Machine-learning estimates, not calculations

## trigonal Rb₂PtC₂ (112̄0) with a trigonal La₂O₂S (0001) overlayer
surrogate r²SCAN+rVV10 results
work of interfacial separation: 0.54 J/m²